Machine-learning estimates, not calculations

Task: estimate the estimated r2SCAN+rVV10 result for the ThTe(110)/CoSi2(110) interface.
Answer: W_sep 2.8 J/m²